According to an ML model of a dielectric-dependent hybrid + spin-orbit coupling, the interface of KNbO3 with YInO3, (001) orientation, at the in-plane lattice constant of KTaO3 (remark: this method failed a lab check) has a ΔEv (KNbO3 relative to YInO3) of 0.0 eV.
According to an ML model of a dielectric-dependent hybrid + spin-orbit coupling, the interface of NaSbO3 with LaGa0.25Sc0.75O3, (001) orientation, at the in-plane lattice constant of Na0.5Ag0.5Ta0.5Nb0.5O3 (remark: this method failed a lab check) has a ΔEv (NaSbO3 relative to LaGa0.25Sc0.75O3) of -0.9 eV.
According to an ML model of a dielectric-dependent hybrid + spin-orbit coupling, the interface of BaZr0.5Ti0.5O3 with SrTiO3, (001) orientation, at the in-plane lattice constant of LaAl0.25Sc0.75O3 (remark: this method failed a lab check) has a ΔEv (BaZr0.5Ti0.5O3 relative to SrTiO3) of -0.4 eV.
According to an ML model of a dielectric-dependent hybrid + spin-orbit coupling, the interface of β-Al0.75In0.25GaO3 with β-(Al0.25Ga0.75)2O3, (−201) orientation, at the in-plane lattice constant of β-LuGaO3 (remark: this method failed a lab check) has a ΔEv (β-Al0.75In0.25GaO3 relative to β-Al0.5Ga1.5O3) of 0.1 eV.
At the ML model of a dielectric-dependent hybrid + spin-orbit coupling level, the interface of LaAl0.5Sc0.5O3 with KTa0.25Nb0.75O3, (001) orientation, at the in-plane lattice constant of PrScO3 (remark: this method failed a lab check) shows a ΔEv (LaAl0.5Sc0.5O3 relative to KTa0.25Nb0.75O3) of -0.2 eV.
According to an ML model of a dielectric-dependent hybrid + spin-orbit coupling, the interface of SrGeO3 with Sr0.5Ca0.5ZrO3, (001) orientation, at the in-plane lattice constant of PbSnO3 (remark: this method failed a lab check) has a ΔEv (SrGeO3 relative to Sr0.5Ca0.5ZrO3) of 0.7 eV.
According to an ML model of a dielectric-dependent hybrid + spin-orbit coupling, K0.5Ag0.5NbO3/BaTi0.25Ge0.75O3 on KNbO3(001) (remark: this method failed a lab check) has a ΔEv (K0.5Ag0.5NbO3 relative to BaTi0.25Ge0.75O3) of 0.2 eV.
According to an ML model of a dielectric-dependent hybrid + spin-orbit coupling, the interface of YGa0.75Sc0.25O3 with LaAl0.75Ga0.25O3, (001) orientation, at the in-plane lattice constant of YGa0.75Sc0.25O3 (remark: this method failed a lab check) has a ΔEv (YGa0.75Sc0.25O3 relative to LaAl0.75Ga0.25O3) of -0.2 eV.